Estimated by a model fitted to DFT

When Fm-3m ScB12(110) on F-43m BN(110) is calculated with ML-predicted r²SCAN+rVV10 (remark: this method failed a lab check: work of separation), the work of separation is 2.15 J/m2. When Pm-3m TmIn3(110) on Pnma MoO3(100) is calculated with ML-predicted r²SCAN+rVV10 (remark: this method failed a lab check: work of separation), the work of separation is 2.23 J/m2. We ran ML-predicted r²SCAN+rVV10 on Fd-3m YPt2(110) on Pnnm FeAs2(010) (remark: this method failed a lab check: work of separation) and found that its work of separation is 2.17 J/m2. When Fm-3m ScSe(100) on P63/mmc CuS(0001) is calculated with ML-predicted r²SCAN+rVV10, the work of separation is 1.88 J/m2. When cubic pyrochlore Ca2Nb2O7 (110) deposited on TiO2 (101) [I41/amd] is calculated with ML-predicted r²SCAN+rVV10, the work of separation is 1.02 J/m2. We ran ML-predicted r²SCAN+rVV10 on tetragonal MoSi2 (101) deposited on face-centered cubic Al (111) and found that its work of separation is 2.43 J/m2. We ran ML-predicted r²SCAN+rVV10 on rhombohedral Sb2TeSe2 (0001) deposited on trigonal CaCd2P2 (0001) and found that its work of separation is 0.53 J/m2. We ran ML-predicted r²SCAN+rVV10 on P63mc GaN(0001)A on R-3 ScCl3(0001) and found that its work of separation is 0.72 J/m2. We ran ML-predicted r²SCAN+rVV10 on rhombohedral HgIn (01-12) deposited on tetragonal SnO2 (110) (remark: this method failed a lab check: work of separation) and found that its work of separation is 1.06 J/m2. When body-centered cubic Nb (100) deposited on cubic ErSb (100) is calculated with ML-predicted r²SCAN+rVV10, the work of separation is 2.39 J/m2. When cubic ScPt3 (111) deposited on tetragonal CuAu (001) is calculated with ML-predicted r²SCAN+rVV10, the work of separation is 3.63 J/m2. We ran ML-predicted r²SCAN+rVV10 on cubic AlAs (100) deposited on tetragonal Th2N2Te (102) and found that its work of separation is 1.33 J/m2. We ran ML-predicted r²SCAN+rVV10 on cubic V3Si (110) deposited on tetragonal BaAu2O4 (112) (remark: this method failed a lab check: work of separation) and found that its work of separation is 6.35 J/m2. When body-centered cubic K (110) deposited on rhombohedral Bi2Se3 (0001) is calculated with ML-predicted r²SCAN+rVV10 (remark: this method failed a lab check: work of separation), the work of separation is 0.88 J/m2. When TiSi2 (010) [Fddd] deposited on cubic BeS (110) is calculated with ML-predicted r²SCAN+rVV10 (remark: this method failed a lab check: work of separation), the work of separation is 0.76 J/m2. We ran ML-predicted r²SCAN+rVV10 on Fm-3m Co2MnSi(110) on P63/mmc InGaO3(11-20) (remark: this method failed a lab check: work of separation) and found that its work of separation is 1.8 J/m2. When tetragonal CuAu (101) deposited on inverse perovskite Ti3AlN (110) is calculated with ML-predicted r²SCAN+rVV10, the work of separation is 3.73 J/m2. When Al3Sc (111) on top of KBr (001) is calculated with ML-predicted r²SCAN+rVV10 (remark: this method failed a lab check: a work of adhesion's change between two substrates), the work of separation is 0.35 J/m2. When B2 HoHg (100) deposited on rhombohedral B6As (0001) is calculated with ML-predicted r²SCAN+rVV10 (remark: this method failed a lab check: work of separation), the work of separation is 3.55 J/m2. When cubic LaPt2 (111) deposited on rhombohedral ZnGeO3 (0001) is calculated with ML-predicted r²SCAN+rVV10 (remark: this method failed a lab check: work of separation), the work of separation is 2.17 J/m2. When cubic V3Sn (100) deposited on α-Ti2Se (100) is calculated with ML-predicted r²SCAN+rVV10, the work of separation is 3.08 J/m2. We ran ML-predicted r²SCAN+rVV10 on orthorhombic ZrPtGe (101) deposited on orthorhombic Ti3B4 (001) and found that its work of separation is 3.13 J/m2. We ran ML-predicted r²SCAN+rVV10 on B2 NdCd (100) deposited on cubic NiMnSb (100) and found that its work of separation is 2.94 J/m2. We ran ML-predicted r²SCAN+rVV10 on Tl(0001) on MgSiN2(100) (β-NaFeO2 structure) (remark: this method failed its lab check) and found that its work of separation is 0.91 J/m2. When hexagonal YSi2 (11-20) deposited on orthorhombic PdGe (011) is calculated with ML-predicted r²SCAN+rVV10, the work of separation is 1.64 J/m2. We ran ML-predicted r²SCAN+rVV10 on P63/mmc TaS2(0001) on R-3m KLaO2(0001) (remark: this method failed a lab check: work of separation) and found that its work of separation is 0.47 J/m2. We ran ML-predicted r²SCAN+rVV10 on Fm-3m Xe(100) on P42/mnm SnO2(100) and found that its work of separation is 0.17 J/m2. When B2 TbZn (100) deposited on t-ZrO2 (100) is calculated with ML-predicted r²SCAN+rVV10 (remark: this method failed a lab check: work of separation), the work of separation is 2.2 J/m2. When hexagonal Be (0001) deposited on rhombohedral Sr2NI (0001) is calculated with ML-predicted r²SCAN+rVV10 (remark: this method failed a lab check: work of separation), the work of separation is 0.17 J/m2. We ran ML-predicted r²SCAN+rVV10 on cubic LaH2 (111) deposited on hexagonal AuSn (0001) and found that its work of separation is 2.06 J/m2. When γ-Ni (100) deposited on hexagonal ZrNi3 (10-11) is calculated with ML-predicted r²SCAN+rVV10, the work of separation is 4.25 J/m2. When Ag (001) on top of YAlO3 (010) is calculated with ML-predicted r²SCAN+rVV10 (remark: this method failed a lab check: a work of adhesion's change between two substrates), the work of separation is 1.41 J/m2.